Surrogate-model predictions for real and hypothetical materials (not calculations)

Calculations on Ge and Au on each other's sites in Ba2AuGe (P21/m) (charge: 0) with ML-r2SCAN meta-GGA yield a ΔE for site exchange of a nearby atom pair of 0.3 eV.
Calculations on the (100) surface of BaO (Fm-3m) with ML-r2SCAN meta-GGA yield an IP of 3.1 eV.